| Compound | Method | Remark | Density [g/cm³] |
|---|---|---|---|
| amorphous B54Hf21Ti16Si9 oxide | ML-r2SCAN+rVV10 | a learned potential made the glass | 4.0 |
| amorphous Sb33P4Se33Te30 | ML-r2SCAN+rVV10 | a learned potential made the glass | 5.4 |
| amorphous Sn18As5Te63Se14 | ML-r2SCAN+rVV10 | a learned potential made the glass | 5.7 |
| Fe49Co33B18 glass | ML-r2SCAN | a learned potential made the glass | 7.8 |
| amorphous Ge29As19Se52 | ML-r2SCAN+rVV10 | a learned potential made the glass | 4.4 |
| amorphous Sb38B19Se43 | ML-r2SCAN+rVV10 | a learned potential made the glass | 4.8 |
| amorphous Al0.34Y0.34Si0.32O1.539N0.081 | ML-r2SCAN+rVV10 | a learned potential made the glass | 3.7 |
| amorphous 70.2SnO2-19Al2O3-10.7ZnO (mol%) | ML-r2SCAN+rVV10 | a learned potential made the glass | 5.7 |
| amorphous Fe73Ni18Te9 | ML-r2SCAN | a learned potential made the glass | 7.8 |
| amorphous 37Ga2O3-63SiO2 (mol%) | ML-r2SCAN+rVV10 | a learned potential made the glass | 3.5 |
| amorphous Sn71Ta24Ti5 oxide | ML-r2SCAN+rVV10 | a learned potential made the glass | 6.8 |
| amorphous In7Ge4S89 | ML-r2SCAN+rVV10 | a learned potential made the glass | 2.4 |
| amorphous Ta0.68Si0.29Zr0.03O1.027N0.875 | ML-r2SCAN+rVV10 | a learned potential made the glass | 7.3 |
| amorphous Hf72Ta19Y9 oxide | ML-r2SCAN+rVV10 | a learned potential made the glass | 8.9 |
| amorphous As85Ti15 oxynitride with 17% N | ML-r2SCAN+rVV10 | a learned potential made the glass | 4.3 |
| amorphous Y78Si11Al11 oxide | ML-r2SCAN+rVV10 | a learned potential made the glass | 4.7 |
| amorphous 61.9SiO2-27.6TiO2-10.5B2O3 (mol%) | ML-r2SCAN+rVV10 | a learned potential made the glass | 2.4 |
| amorphous Ni73Ca15B8P4 | ML-r2SCAN | a learned potential made the glass | 6.6 |
| amorphous Si90B10 oxynitride with 38% N | ML-r2SCAN+rVV10 | a learned potential made the glass | 2.5 |
| amorphous 66.7HfO2-24SiO2-9.3Al2O3 (mol%) | ML-r2SCAN+rVV10 | a learned potential made the glass | 7.0 |
| amorphous Bi31Te48Sn21 | ML-r2SCAN+rVV10 | a learned potential made the glass | 6.6 |
| amorphous 66Bi2O3-18La2O3-16Al2O3 (mol%) | ML-r2SCAN+rVV10 | a learned potential made the glass | 7.3 |
| amorphous Si67Al28Sr5 oxynitride with 20% N | ML-r2SCAN+rVV10 | a learned potential made the glass | 2.7 |
| amorphous 69HfO2-31TiO2 (mol%) | ML-r2SCAN+rVV10 | a learned potential made the glass | 7.9 |